## Se₁₈H₁₄BrNO₂ (P1̄)
ML-r²SCAN+rVV10 shifted to the HSE06 gap results
refractive index n (λ → ∞): 2.4

## KNaLi₂Sn₄P₄ (Pmc2₁)
ML-HSE06 results
estimated direct gap Eg^dir: 1.4 eV

## BaMnGe2 (P21/m)
ML-r2SCAN results
single-crystal elastic constant C12: 31 GPa

## B₂Si₂O₇ (C2/m), (010) surface plane
ML-r2SCAN results
half the trace of the surface stress tensor (tensile positive): 0.8 N/m

## RbScAs₂O₇ (P2₁/c)
ML-r2SCAN results
single-crystal elastic constant C33: 83 GPa

## (PH₄)₂TaOF₅ (C2)
ML-r²SCAN+rVV10 results
effective hole mass for density of states calculations: 8 m0

## MgZrAs₃N (Pbca)
ML-HSE06 results
refractive index n: 3.6

## CoSbGe2O6 (P2/m)
ML-r²SCAN+U results
spin-wave bandwidth: 5 meV